Hg5In2S8 (C2), Sn on In's site; ML-r2SCAN with HSE06 band edges (remark: further charges may be stable); donor level (+1/0) above Ev: 1.27 eV
potassium cuprate(III) (010) grown on CuNbO₃(021); ML-r2SCAN+rVV10 (remark: this method failed a lab check); work of separation W_sep: 0.50 J/m^2